Surrogate-model predictions

crystal; space group; system; theory; remark; result
zinc-blende BAs; -; nearest-neighbour pair of Ca occupying one B site and one Hf atom in place of a host B atom; surrogate HSE06; -; pair binding energy at total charge 0 0.52 eV
monoclinic ZrO2; P21/c; substitutional Lu on the Zr site and substitutional Ba on the Zr site side by side; ML-predicted HSE06; -; binding energy (attraction positive) for Ba_Zr(+1) + Lu_Zr(-1) → Ba_Zr–Lu_Zr(0) 0.51 eV
θ-Al2O3; -; substitutional Mg on the Al site directly beside Y on the Al sublattice; surrogate HSE06; -; binding energy (positive if they attract) (Mg_Al(-1) + Y_Al(0) → Mg_Al–Y_Al(-1)) 0.05 eV
InGaZnO4; P2/m; diffusing P interstitials, q = +1, ordered crystalline; ML-predicted r2SCAN; -; migration barrier 1.11 eV
bixbyite Y2O3; -; interstitial B atom [-1]; ML-estimated r2SCAN; -; hopping barrier for long-range diffusion 1.78 eV
rutile SnO2; -; Al at a site normally held by Sn and the Cu interstitial side by side; ML-predicted HSE06; -; reaction energy gain for Al_Sn(-1) + Cu_i(+1) → Al_Sn–Cu_i(0) 0.94 eV
hafnon (HfSiO4); -; Mg on Si's site next to Na on Hf's site; estimated HSE06; -; reaction energy gain for Mg_Si(-2) + Na_Hf(-3) → Mg_Si–Na_Hf(-5) -2.04 eV
β-Si3N4; -; Sr on Si's site next to Ti on Si's site; ML-predicted HSE06; shallow levels aren't counted; -2/-3 thermodynamic level (from VBM) 4.85 eV
zinc-blende GaAs; -; Ga-on-As substitution and one F atom in an interstitial position on neighbouring sites; ML-predicted HSE06; shallow levels aren't counted; ε(-1/-2) referenced to the valence band edge 1.13 eV
ZnTe; F-43m; Hf_Zn substitutional defect and Li substituting for Zn on neighbouring sites; ML-estimated HSE06; shallow levels aren't counted; transition level above valence band (+1/-1) 1.75 eV
c-BN; -; C substituting for B immediately neighbouring one I atom in place of a host N atom; ML-predicted HSE06; -; charge-conserving binding energy for C_B(+1) + I_N(0) → C_B–I_N(+1) 3.03 eV
C; Fd-3m; complex of Al replacing a C atom and In at a C site; ML-HSE06; shallow levels aren't counted; position of the 0/-1 level above the VBM 3.82 eV
Ge; -; complex formed by the vanadium interstitial and a silicon substitutional; surrogate HSE; -; association energy (Si_Ge⁰ + vanadium_i⁰ → (Si_Ge–vanadium_i)⁰, > 0 is attractive) 0.13 eV
In2O3; Ia-3; C hopping via vacancies, bixbyite, on In's site, paired with a vacancy of In, charge -2; surrogate r2SCAN; -; rate-limiting migration barrier 2.46 eV
ZnSe; F-43m; diffusing Co interstitials [0], zinc-blende; estimated r2SCAN; -; kinetic barrier to long-range diffusion 0.26 eV
zinc-blende SiGe; F-43m; Ag at a Si site next to Sn substituting for Ge, an ordered alloy; ML-HSE06; -; binding energy (positive if they attract) (Ag_Si(+1) + Sn_Ge(0) → Ag_Si–Sn_Ge(+1)) 0.2 eV
wurtzite GaN; P63mc; I on N's site next to Si on N's site; surrogate HSE06; shallow levels aren't counted; transition level below conduction band (+3/+2) 2.66 eV
α-quartz SiO2; -; missing Si atom beside Se replacing an O atom; ML-predicted HSE06; shallow levels aren't counted; ε(+2/0) above the valence band maximum 2.72 eV
Ru; P63/mmc; Se on Ru moving with a neighbouring V_Ru, hcp; ML-estimated r2SCAN; -; kinetic barrier to long-range diffusion 2.07 eV
HfO2; -; Cu in interstitial configuration carrying total charge 0, polar orthorhombic; ML-predicted r2SCAN; -; hopping barrier for long-range diffusion 1.17 eV
CdTe; F-43m; W substituting Cd and migrating via a Cd vacancy carrying total charge -1, zinc-blende; ML-predicted r2SCAN; -; migration barrier 1.79 eV
CuAu-type InGaAs2; -; complex of K in place of one In atom and Mn substituting for In, an ordered alloy; ML-HSE06; shallow levels aren't counted; thermodynamic charge transition level (0/-1) from the valence band 0.18 eV
MgO; Fm-3m; interstitially diffusing Pt with charge 0, rock-salt; ML-r2SCAN; -; rate-limiting migration barrier 0.86 eV
La2O3; P-3m1; interstitial Ta diffusion, hexagonal, charge +3; estimated r2SCAN; -; long-range migration barrier 1.81 eV